At the ML-r²SCAN level, GaPt₂Sc₃ (123̄4) (space group P3̄m1) shows a work function φ of 3.50 eV.
According to an ML model of a dielectric-dependent hybrid + SOC, β-Al0.25In0.5Ga1.25O3/β-Ga2O3 on β-Al0.25Ga1.75O3(010) (remark: this method failed a lab check) has a valence-band offset (first layer minus the second layer) of 0.18 eV.
According to ML-r2SCAN+U, gallium niobate (space group Pnc2) has an E_form of -2.61 eV per atom.
At the ML-r2SCAN+rVV10 with HSE06 band edges level, P4/nmm LiOH(001) deposited on R3̄m Bi₂Te₂S(0001) shows a valence-band offset (film minus the substrate) of -1.07 eV.
According to ML-r2SCAN+U, Fe₂MnO₂₄P₆Te₂ (space group Cm) has an E_form of -2.05 eV per atom.
At the ML-r²SCAN level, AlGaN₂(0001) with a PdSn overlayer shows an areal energy density of the interface of 1.70 J m-2.
At the ML-HSE06 + SOC level, the ZnS₀.₅₆₂₅Te₀.₄₃₇₅/AlAs₀.₀₆₂₅P₀.₉₃₇₅ heterojunction on a (110) Ge substrate (remark: this method failed a lab check) shows a conduction-band offset (second layer minus the first layer) of -0.38 eV.
According to ML-r2SCAN+rVV10 with HSE06 band edges, the 1L-WSSe (S side down)/Cu(111) interface (remark: this method failed a lab check) has an Ec − EF at the interface of 0.43 eV.